Rough figures, taken from calculations and perturbed at random.

Approximate PBE0 pair binding energy (energy released on pairing) for (V_N-V_Si)^-1 from V_N^+1 + V_Si^-2 for a silicon–nitrogen divacancy (V_Si–V_N) in beta-N4Si3 (remark: v_Si can rearrange into a lower defect): 4.11 eV.
The pair binding energy (energy released on pairing) for (Fe_Ga-Zn_Ga)^+2 from Fe_Ga^+1 + Zn_Ga^+1 that approximate DFT (r2SCAN) assigns to Fe on Ga's site next to Zn on Ga's site in beta-Ga2O3 (C2/m) is about 1.0 eV.
For the pair binding energy (energy released on pairing) for n-type limit, EF = Ec for F on N's site next to In on Ga's site in wurtzite GaN (P63mc), the approximate hybrid DFT (HSE06) value is 0.45 eV.
The approximate hybrid DFT (HSE06) functional places the pair binding energy (energy released on pairing) for n-type limit, EF = Ec for the Zr–Ga complex (Zr_Al–Ga_Al) in α-Al2O3 (R-3c, No. 167) (remark: some electrons of Ga_Al–Zr_Al(-2) may be the host's own; some electrons of Ga_Al(-2) may be the host's own) at about 0.2 eV.
[approximate hybrid DFT (HSE06)] The pair binding energy (energy released on pairing) for (Bi_Si-F_i)^+2 from Bi_Si^+1 + F_i^+1 for the F–Bi complex (F_i–Bi_Si) in Si is about -0.2 eV.
Approximate hybrid DFT (HSE06) pair binding energy (energy released on pairing) for (N_O-Cu_i)^0 from N_O^-1 + Cu_i^+1 for the Cu–N complex (Cu_i–N_O) in α-Al2O3: about 1.0 eV.
